| Formula | Functional | Remark | E_c − E_F at the interface [eV] |
|---|---|---|---|
| ZrGa/InAs(001) contact | ML-r2SCAN with HSE06 band edges | this method failed a lab check | -0.4 |